P-3m1 Mg3Sb2(0001) on P42/mnm SnO2(101) by ML-r2SCAN+rVV10 (remark: this method failed a lab check) → interfacial work of separation 1.73 J/m2
SiPb4C7O24 [R-3] by ML-r²SCAN → direction-averaged phonon thermal conductivity of the isotopically pure crystal at 300 K from the Boltzmann transport equation with r2SCAN 1.24 W/(m K)